# Values estimated by a neural network for possibly hypothetical materials

1. a-N<sub>0.41</sub>Si<sub>0.34</sub>H<sub>0.25</sub> (2.802 g/cc): ML-r2SCAN+rVV10 (remark: a learned potential made the glass) Young modulus 203 GPa